Properties predicted by machine learning for possibly hypothetical materials

Formula; Symmetry; System; Theory; Remark; Result
Nb3Ir/zinc selenide (001); -; -; ML-r2SCAN meta-GGA; -; interface energy 1.0 J/m²
Ba2B5O9(OH); P21/c; -; ML-r2SCAN meta-GGA; -; electron effective mass 0.7 electron masses
beryllium(0001) [P6_3/mmc] on a Zn2PN3(100) [Cmc2_1] substrate; -; -; ML-r²SCAN+rVV10 with HSE06 band edges; this method failed a lab check; electron barrier 2.1 eV
CaNiCuZn2; I-4m2; -; ML-r2SCAN meta-GGA; -; plasma frequency 5.7 eV
Cd3Ga2S6; R-3m; -; ML-r²SCAN+rVV10; -; formation energy -0.7 eV per atom
H2Sn2O3; I2_13; -; ML-r2SCAN meta-GGA; -; electron effective mass 0.9 electron masses
NiZnRu2; P4/mmm; (101) surface; ML-r2SCAN meta-GGA; -; work function 4.7 eV
In0.75Al0.125Ga0.125As/AlxGa1−xSb (x = 0.3125) on a (001) InP substrate; -; -; ML-HSE06+SOC; this method failed a lab check; hole barrier from the first layer into the second -0.7 eV